Task: estimate the ML-r2SCAN result for the (100) surface of orthorhombic CaAs<sub>2</sub>O<sub>6</sub> [Pbcn, No. 60].
Answer: VBM depth below vacuum 4.65 eV

Q: What does ML-r²SCAN+rVV10 with HSE06 band edges give for Co(0001)/SnO<sub>2</sub>(100)?
A: The n-type Schottky barrier height is -0.24 eV.

Task: estimate the ML-r²SCAN+rVV10 with HSE06 band edges result for monolayer SnS2 on PtTe (remark: this method failed a lab check).
Answer: n-type Schottky barrier height 0.26 eV

Q: What does an ML model of the study of adsorption in HSE06+D4 (starting from r²SCAN+rVV10's structures) give for the (110) surface of Al2SiTe [I-42d]?
A: The H adsorption energy (HSE06+D4) is -0.20 eV.

Task: estimate the ML-r²SCAN+U result for Cu6B2PdO10 [P6/m] (remark: without LO-TO splitting).
Answer: highest Γ-point phonon frequency 1204 cm-1

Task: estimate the ML-r²SCAN+rVV10 result for PdRhTe3 [R-3m].
Answer: bulk modulus K 66 GPa

Q: What does ML-r²SCAN+rVV10 with HSE06 band edges give for NiB(010) (Cmcm) on top of CuAlTe<sub>2</sub>(110) (I-42d) (remark: this method failed a lab check)?
A: The n-type Schottky barrier height is 1.52 eV.

Q: What does ML-r2SCAN give for orthorhombic La<sub>3</sub>PtSn<sub>3</sub> [Pmmn, No. 59]?
A: The free-carrier plasma frequency is 2.00 eV.

Task: estimate the ML-r2SCAN result for the (101) surface of Ba2BeO5 [Pnnm].
Answer: VBM depth below vacuum 3.81 eV

Task: estimate the ML-r²SCAN+rVV10 result for a Bi(0001) contact to Bi<sub>2</sub>Te<sub>3</sub> monolayer.
Answer: ideal work of separation (unrelaxed) 0.34 J m⁻²

Task: estimate the ML-r2SCAN result for a-Si<sub>26.8</sub>Ta<sub>8</sub>O<sub>48.2</sub>N<sub>16.9</sub> (remark: a learned potential made the glass).
Answer: formation energy per atom (ΔE<sub>f</sub>) -2.33 eV per atom

Q: What does ML-r²SCAN with HSE06 band edges give for PtGe<sub>2</sub> on an AlSb(110) substrate (remark: this method failed a lab check)?
A: The n-type Schottky barrier height is 1.04 eV.

Q: What does ML-r2SCAN give for the (101) surface of tetragonal Ca<sub>3</sub>Lu<sub>8</sub>Ti<sub>11</sub>N<sub>16</sub> [P4/mmm, No. 123]?
A: The OH adsorption energy (r2SCAN) is -2.65 eV.

Task: estimate the ML-r²SCAN+rVV10 with HSE06 band edges result for Ni(001) on SrO(001) (rock salt structure).
Answer: n-type Schottky barrier height 2.12 eV

Q: What does ML-HSE06 with spin–orbit coupling give for an In<sub>0.25</sub>Ga<sub>0.75</sub>As<sub>0.6875</sub>P<sub>0.3125</sub>/Ga<sub>0.25</sub>Al<sub>0.75</sub>As heterostructure on Si<sub>0.53125</sub>Ge<sub>0.46875</sub>(001) (remark: this method failed a lab check)?
A: The valence band discontinuity ΔE<sub>v</sub> (positive if higher in In<sub>0.25</sub>Ga<sub>0.75</sub>As<sub>0.6875</sub>P<sub>0.3125</sub>) is 0.35 eV.

Q: What does ML-HSE06 give for interstitial Sn in LiSnN [P63mc] (remark: further charges may be stable)?
A: The (+/0) charge transition level above the VBM is 1.39 eV.

Q: What does ML-r²SCAN+U give for Li2CuTeO4 [Cmmm]?
A: The bulk modulus K is 86 GPa.

Q: What does ML-r²SCAN with HSE06 band edges give for a Pt<sub>Ga</sub> center in tetragonal MgGa<sub>2</sub>SnAs<sub>4</sub> [I-42m, No. 121] (remark: further charges may be stable)?
A: The (0/−) charge transition level above the VBM is 0.67 eV.

Q: What does ML-HSE06+D3 give for monoclinic K<sub>2</sub>InP<sub>2</sub>S<sub>7</sub> [C2/m, No. 12]?
A: The formation energy is -0.80 eV per atom.

Task: estimate the ML-r2SCAN result for the a-Al<sub>2</sub>O<sub>3</sub>–crystalline Ti<sub>3</sub>MoN<sub>4</sub> interface (remark: a learned potential made the glass).
Answer: work of separation W<sub>sep</sub> without relaxation 1.28 J m⁻²

Q: What does ML-HSE06 with spin–orbit coupling give for In0.1875Ga0.8125As0.3125Sb0.6875/ZnTe on InP(001) (remark: this method failed a lab check)?
A: The valence band discontinuity ΔE<sub>v</sub> (positive if higher in In<sub>0.1875</sub>Ga<sub>0.8125</sub>As<sub>0.3125</sub>Sb<sub>0.6875</sub>) is 0.61 eV.

Q: What does ML-r²SCAN+rVV10 give for C12Na8N4O [Cmcm]?
A: The average electron effective mass is 1.10 m₀.

Task: estimate the ML-HSE06 result for As vacancy in CaMgGaSiAs [P3m1] (remark: further charges may be stable).
Answer: (0/−) charge transition level above the VBM 0.55 eV

Task: estimate the ML-r²SCAN+rVV10 result for monoclinic HgInTe [Pm, No. 6].
Answer: formation energy -0.20 eV per atom